BiLa2Te in R-3m | ML-DFT-r2SCAN | ε″ (interband, 5 eV): 9
Au2CaAs in Cmcm | ML-DFT-r2SCAN | ε″ (interband, 5 eV): 6.5
SnNb2La4 in P6_3/mmc | ML-DFT-r2SCAN | ε″ (interband, 5 eV): 7.3
Ga5Ni6V in Immm | ML-DFT-r2SCAN | ε″ (interband, 5 eV): 10